Machine-learning estimates, not calculations

Formula	Theory	Remark	Work of separation [J m⁻²]
YGe₃(010) grown on ZrW₂(100)	estimated r²SCAN+rVV10	-	4.56
CrSb(0001) grown on LiPd(0001)	estimated r²SCAN+rVV10	-	2.79
Ti₃AlC(100) grown on NdMg₂(100)	estimated r²SCAN+rVV10	-	2.42
Pm-3m MgPd(110) on Fm-3m SnF3(110)	estimated r²SCAN+rVV10	this method failed a lab check: work of separation	1.82
I4/mcm Zr2Ni(101) on I-42d AgGaS2(110)	estimated r²SCAN+rVV10	this method failed a lab check: work of separation	3.14
CaGe₂O₅(010) grown on NaHoS₂(0001)	estimated r²SCAN+rVV10	-	0.5
P42/mnm IrO2(100) on I-42d CuAlS2(101)	estimated r²SCAN+rVV10	this method failed a lab check: work of separation	1.58
Ti(0001) grown on HfS₃(001)	estimated r²SCAN+rVV10	this method failed a lab check: work of separation	3.62
MgRh₂O₄(110) grown on BaF₂(110)	estimated r²SCAN+rVV10	-	1.37
NdPt₂(110) grown on hexagonal YSi₂(101̄1)	estimated r²SCAN+rVV10	-	3.08
PaAs(100) grown on Ba₃V₂O₈(0001)	estimated r²SCAN+rVV10	this method failed a lab check: work of separation	0.7
Fd-3m NdPt2(110) on P3121 BeF2(10-11)	estimated r²SCAN+rVV10	this method failed a lab check: work of separation	1.09
P63/m Nb3S4(10-10) on P42/mcm AgTaF6(110)	estimated r²SCAN+rVV10	this method failed a lab check: work of separation	1.12
AuZn(111) grown on Al₅C₃N(0001)	estimated r²SCAN+rVV10	this method failed a lab check: work of separation	1.28
CdP₂(100) grown on BeAl₂O₄(101)	estimated r²SCAN+rVV10	-	1.05
Fm-3m Pt(100) on I-42d MgGeP2(100)	estimated r²SCAN+rVV10	this method failed a lab check: work of separation	3.58
CaP(101̄0) grown on SrO(100)	estimated r²SCAN+rVV10	-	0.85
CuAl₂(110) grown on Co₂B(110)	estimated r²SCAN+rVV10	-	4.16
B₁₃C₂(0001) grown on Rh(111)	estimated r²SCAN+rVV10	-	5.19
CoAl(110) grown on RaF₂(111)	estimated r²SCAN+rVV10	this method failed a lab check: work of separation	0.94
Ru(0001) grown on ZrW₂(100)	estimated r²SCAN+rVV10	-	5.14
TiAl(101) grown on VP(101̄0)	estimated r²SCAN+rVV10	-	3.26
Au(001) on PbF2(110) (fluorite structure)	estimated r²SCAN+rVV10	this method failed a lab check: a work of adhesion's change between two substrates	0.57
BaPdS₂(010) grown on YOF(0001)	estimated r²SCAN+rVV10	-	0.37